Surrogate-model predictions

- HfO<sub>2</sub> (space group #29), lutetium dopant on a hafnium site next to cobalt in an interstitial position: ML-DFT-HSE06 (remark: shallow levels aren't counted) donor level (+1/0) above E<sub>v</sub> 3.02 eV
- α-Al2O3 (space group R-3c), C on O's site next to Cd on Al's site: ML-estimated DFT-HSE06 (remark: shallow levels aren't counted) triple acceptor level (−2/−3) above E<sub>v</sub> 5.31 eV
- low quartz (SiO<sub>2</sub>), iron dopant on a silicon site next to a strontium dopant on a silicon site: ML-predicted DFT-HSE06 (remark: shallow levels aren't counted) double acceptor level (−1/−2) above E<sub>v</sub> 3.51 eV
- cubic Sc<sub>2</sub>O<sub>3</sub> (space group #206), potassium dopant on a scandium site next to a zinc dopant on a scandium site: ML-predicted DFT-HSE06 (remark: shallow levels aren't counted) double acceptor level (−1/−2) above E<sub>v</sub> 2.05 eV